Compound, Space group, Theory, Estimated band gap [eV]
cesium cadmium rhodium bromide CsCdRhBr6, P-31c, ML-r²SCAN+rVV10, 2.02
strontium bismuth indium oxide Sr8BiIn15O32, R-3m, ML-r²SCANh, 2.57
intermetallic La3RhPd2, Cmmm, ML-r2SCAN, 0.00
Li10ZnP4S16, P1, ML-r2SCAN, 3.06
titanium vanadium palladium nitride TiV2PdN, Cm, ML-r2SCAN, 0.00
rubidium strontium uranium sulfide Rb2SrUS4, P2/m, ML-r²SCAN+rVV10, 0.60
iridium nickel ruthenium oxide Ir2NiRuO8, P-1, ML-r²SCAN+U, 0.00
ZnSi2PtC6N10, P21/c, ML-r2SCAN, 3.33
hafnium aluminum silicide Hf3AlSi2, Cmcm, ML-r2SCAN, 0.00
Ge2Se3S, Cm, ML-r²SCAN+rVV10, 1.45
intermetallic Co6Ir, R-3, ML-r2SCAN, 0.00
HfZrP2, P-6m2, ML-r2SCAN, 0.00
intermetallic CaPd2In, P63/mmc, ML-r2SCAN, 0.00
Rb7Cu7O12(O2)2, Cmcm, ML-r²SCAN+U, 1.31
intermetallic InNbGa, Amm2, ML-r2SCAN, 0.00
MnCo2CuZnSi, P4/nmm, ML-r2SCAN, 0.00